| formula | method | remark | Φ_m,eff [eV] |
|---|---|---|---|
| AlZn deposited on amorphous Al2O3 | ML-r2SCAN | a learned potential made the glass; this method failed a lab check | 3.70 |